A fitted model's guesses for possibly hypothetical materials.

When Sc3Ru2Ge3 in Cmcm is calculated with ML-r²SCAN, the reflectivity (633 nm) is 46.6 %.

When As on Si's site in Cu2CdSiTe4 in I-42m (in the growth that favours it most) is calculated with ML-r2SCAN+rVV10 with HSE06 band edges (remark: further charges may be stable), the defect formation energy of the 0 charge state for E_F at the valence band edge is 1.43 eV.

We ran ML-r²SCAN on GaZn2Ca2 in P-31m and found that its calculated density is 4.17 g cm⁻³.

We ran ML-r²SCAN on Pt3YSi in P4mm and found that its SOC-corrected formation energy is -1.13 eV/atom.